Rough figures, taken from calculations and perturbed at random

Task: estimate the approximate HSE06 result for a nearest-neighbor pair of a vacant O site and a missing Hf atom in monoclinic HfO2 (space group P21/c) (remark: the host may rearrange around v_Hf–v_O(+2); a lower state of v_Hf–v_O(+2) may be missing; v_Hf(+1) can rearrange into a lower defect; the host may rearrange around v_Hf(+1); a lower state of v_Hf(+1) may be missing).
Answer: binding energy with the Fermi level at the host's own trapped hole's level -0.22 eV

Task: estimate the approximate HSE06 result for the Ge_Si-S_C pair in 4H-SiC.
Answer: ε(+1/0) − E_V 3.26 eV

Task: estimate the approximate HSE06 result for the first-neighbour pair formed by Ge at a site normally held by In and the C-on-O substitution in bixbyite In2O3 (remark: at or just beyond a band edge in HSE06).
Answer: transition level above valence band (+3/0) 3.81 eV

Q: What does approximate HSE06 give for a complex of substitutional W on the Hf sublattice and a missing Zr atom in HfZrO4 (space group Pc) (an ordered alloy) (remark: some electrons of W_Hf–v_Zr(-7) may be the host's own; W_Hf–v_Zr(-7) may not be converged; some electrons of W_Hf–v_Zr(-8) may be the host's own; W_Hf–v_Zr(-8) may not be converged; the host may rearrange around W_Hf–v_Zr(-8); a level of W_Hf–v_Zr may be missing)?
A: The -7/-8 level, VBM-referenced is 5.62 eV.

Q: What does approximate HSE06 give for the 1NN complex of Hf on the Zr sublattice with the Zr vacancy in monoclinic ZrO2 (remark: Hf_Zr–v_Zr can rearrange into a lower defect; v_Zr can rearrange into a lower defect)?
A: The binding energy with the Fermi level at the conduction band's bottom is 0.06 eV.

Task: estimate the approximate HSE06 result for Cr migration by the interstitial mechanism in SnO (space group P4/nmm) (tetragonal, charge +1, unpaired electrons: 3) (remark: If the spin changes on the way, to 5 unpaired electrons, the barrier in r2SCAN could be as low as 1.24 eV; If the spin changes on the way, to 5 unpaired electrons, the barrier in HSE06 could be as low as 1.06 eV).
Answer: hopping barrier for long-range diffusion (within the (0 0 1) plane) 2.1 eV

Task: estimate the approximate HSE06 result for Hf substituting for Si beside F substituting for O in α-quartz SiO2.
Answer: pair binding energy for a Fermi level at mid-gap 1.13 eV

Q: What does approximate HSE06 give for interstitial O paired with interstitial O in β-Ga2O3?
A: The location of ε(0/-2) above the valence band edge is 2.94 eV.